Surrogate-model predictions

Calculations on C on Al's site next to Cl on O's site in theta-Al2O3 (C2/m) with ML-estimated HSE06 (remark: shallow levels aren't counted) yield a (-1/-2) CTL above the VBM of 5.94 eV.
With surrogate HSE06, we obtain for a Sb–Ga defect pair (Sb(Hf)–Ga(Hf)) in hafnium(IV) silicate (I41/amd, #141) (remark: shallow levels aren't counted) a (0/-2) CTL above the VBM of 4.53 eV.
Calculations on a Li–C defect pair (Li(Si)–C(O)) in low quartz (silicon(IV) oxide) with surrogate HSE06 (remark: shallow levels aren't counted) yield a (+2/+1) CTL above the VBM of 2.84 eV.
Calculations on As on O's site next to F on O's site in beta-Ga2O3 (C2/m) with ML-predicted HSE06 (remark: shallow levels aren't counted) yield a (+2/+1) CTL above the VBM of 2.04 eV.